Estimated by a model fitted to DFT

ML-r2SCAN+rVV10 gives P63/mmc Pt2B(0001) on Pm-3m ThRh3(111) a work of separation of 3.86 J m⁻².
ML-r2SCAN+rVV10 gives tetragonal YSi₂(101) on Cu(111) a work of separation of 2.41 J m⁻².
ML-r2SCAN+rVV10 predicts that Sn(101) on TiS₂(0001) (remark: this method failed a lab check: work of separation) has a work of separation of 0.76 J m⁻².
ML-r2SCAN+rVV10 predicts that WN(101̄0) on K₂S₃(010) (remark: this method failed a lab check: work of separation) has a work of separation of 0.62 J m⁻².